## C2/m Nb2Se(001) on F-43m BP(110), fit 3
ML-r²SCAN+rVV10 with HSE06 band edges results
remark: this method failed a lab check
hole barrier: 0.77 eV

## monoclinic zirconium tin oxide ZrSn₂O₆ in Cm, at 300 K
ML-DFT (r2SCAN) results
frequency below which heat is carried (50%): 70.6 cm-1

## tetragonal CaClCuHoO₃ in P4/nmm
ML-r²SCAN and HSE06 results
reflectance below the gap: 0.111

## Ca2Mg6In in C2/m
ML-DFT (r2SCAN) results
width of hyperbolic range: 0.000 eV